crystal	symmetry	case	functional	result
Sc5Cu2Bi (115)	P4/mmm	-	ML-DFT (r2SCAN)	r²SCAN adsorption energy of H -1.22 eV
CaPdP	I41md	(105) surface	an ML model of the study of adsorption in HSE06 (starting from r²SCAN's structures)	CO adsorption energy (HSE06) -1.17 eV
HfGaC (10-14)	R3	-	ML-DFT (r2SCAN)	r²SCAN adsorption energy of H -0.66 eV
Mg2VPd8 (01-11)	P-3m1	-	ML-RPBE	CO adsorption energy (RPBE) -1.43 eV
ZrTa7Mn8	Fm-3m	(100) surface	ML-DFT (r2SCAN)	r²SCAN adsorption energy of H -1.10 eV
Zr4Ge3Si	R-3m	(11-20) surface	an ML model of the study of adsorption in HSE06+D4 (starting from r²SCAN's structures)	HSE06-D4 adsorption energy of CO -1.73 eV
Zr5C4N (100)	I4/m	-	an ML model of the study of adsorption in HSE06 (starting from r²SCAN's structures)	Ead of O using HSE06 -0.15 eV
VW4Se10 (10-14)	R3m	-	ML-DFT (r2SCAN)	energy of adsorption of COOH (r²SCAN meta-GGA) -1.40 eV